# Approximate values from a learned model (not first-principles results)

Be3Pt on amorphous ZrO2 was studied in ML-r²SCAN (remark: a learned potential made the glass; this method failed a lab check), where its effective work function (EWF) equals 3.80 eV.

Within ML-r²SCAN, a-HfSiO4 covered by AlCd (remark: a learned potential made the glass; this method failed a lab check) is found to have an effective work function (EWF) of 3.91 eV.